Predictions of a model fitted to DFT for real and hypothetical materials

ML-r²SCAN gives a (100)-oriented surface of tetragonal Y₅AlS₄ [I4/m] a vacuum work function of 2.87 eV.

ML-r²SCAN+rVV10 gives a (101̄0)-oriented surface of trigonal ordered In₀.₅Al₀.₅N [P3m1] a surface formation energy of 1.74 J m⁻².

ML-r²SCAN on a learned potential's paths predicts that S vacancy migration in hexagonal CdTaS₂ [P6₃/mmc] (path: the easiest) has a diffusion energy barrier of 1.70 eV.

an ML model of a dielectric-dependent hybrid with spin–orbit coupling predicts that β-Al₀.₇₅In₀.₅Ga₀.₇₅O₃/β-(Al₀.₂₅Ga₀.₇₅)₂O₃, pseudomorphic on β-Al₀.₅In₀.₅GaO₃(2̄01) (remark: this method failed a lab check) has a conduction band offset (β-Al₀.₅Ga₁.₅O₃ relative to β-Al₀.₇₅In₀.₅Ga₀.₇₅O₃) of -0.05 eV.

ML-r²SCAN predicts that a-ZrO₂ with a crystalline SrNbC₂ overlayer (remark: a learned potential made the glass) has an unrelaxed work of separation of 3.13 J m⁻².

ML-r²SCAN+rVV10 gives rhombohedral NaN₃(011̄2) on top of tetragonal TiAl(101) (remark: this method failed a lab check) an interface separation energy of 1.52 J m⁻².

an ML model of the study of adsorption in HSE06+D4 (starting from r²SCAN+rVV10's structures) gives a (102)-oriented surface of tetragonal Ga₄N₃P [I4̄2m] a HSE06+D4 adsorption energy of sulfur of -0.39 eV.

ML-r²SCAN+rVV10 gives melt-quenched amorphous Hf-Mg-O (cation ratio Hf:Mg = 76:24) (remark: a learned potential made the glass) an elastic modulus of 147 GPa.

ML-DD-RSH-CAM gives an As vacancy (VAs) in rhombohedral Rb₂K₂BeAs₂ [R3̄m] (remark: further charges may be stable) an acceptor level (-1/0) above Ev of 2.77 eV.

ML-r²SCAN+rVV10 gives trigonal TaVO₄F₂ [P3] an estimated band gap Eg of 2.60 eV.

ML-DD-RSH-CAM predicts that an O vacancy (VO) in rhombohedral HgSiO₃ [R3̄] (remark: further charges may be stable) has an acceptor level (-1/0) above Ev of 3.65 eV.

an ML model of the study of a defect (r²SCAN, against HSE06's band edges) gives interstitial H (Hᵢ) in monoclinic Zn₃In₆W₆N₂O₂₁ [P2] (remark: further charges may be stable) a defect formation energy for a midgap Fermi level, minimized over the allowed atomic chemical potentials of 0.76 eV.

ML-r²SCAN+rVV10 gives trigonal Cs₂PtC₂(101̄0) on top of tetragonal Bi₂OS₂(001) (remark: this method failed a lab check) an interface separation energy of 0.31 J m⁻².

ML-r²SCAN with HSE06 band edges gives Pt3Si on α-Ga2O3(0001) (remark: this method failed a lab check) a barrier height ΦBn of 1.11 eV.

ML-r²SCAN gives hexagonal Na₆Y₃TeP₃W₂O₂₄ [P6₃] an effective mass of holes of 18.7 m₀.

ML-r²SCAN+rVV10 gives tetragonal Ni₉AlAs₂ [P4/mmm] a formation energy from the elements of -0.27 eV per atom.

ML-r²SCAN predicts that Sm3GdO7 [Pm] has an electron effective mass m* of 1.94 m₀.

ML-r²SCAN predicts that K3BO3 [P21/c] has a formation energy from the elements of -2.08 eV per atom.

an ML model of the study of adsorption in HSE06+D4 (starting from r²SCAN+rVV10's structures) gives a (112̄0)-oriented surface of trigonal Ni₃SSe₂ [P3m1] a HSE06+D4 adsorption energy of sulfur of -0.27 eV.

ML-r²SCAN predicts that cubic Cs₂Ge₁₂H₁₂ [Fm3̄] has an electron effective mass m* of 0.33 m₀.

ML-r²SCAN predicts that monoclinic NdGeBO₅ [P2₁/c] has an electronic contribution to the dielectric constant from r2SCAN of 3.47.

an ML model of a learned potential predicts that melt-quenched amorphous Se-Sb-Ga (26 at.% Sb and 8 at.% Ga, balance Se) has a ρ of 5.07 g/cm³.

ML-r²SCAN+rVV10 predicts that Nb12Cu2Ir3Se33 [P3] has a shear modulus μ of 21.7 GPa.

ML-r²SCAN with HSE06 band edges predicts that a Sr vacancy (VSr) in rhombohedral Sr₃Sc₄O₉ [R3̄m] (in the growth limit that most favours this defect) (remark: further charges may be stable) has a midgap formation energy of -0.36 eV.